| crystal | symmetry | system | functional | result |
|---|---|---|---|---|
| Al$_{26}$GaP$_{27}$ | F$\bar{4}$3m, #216 | (100) slab | ML-r2SCAN+rVV10 | ionization energy 5.71 eV |
| Cu$_2$S$_3$Si | Cc, #9 | - | ML-r²SCAN | shear modulus G 40.1 GPa |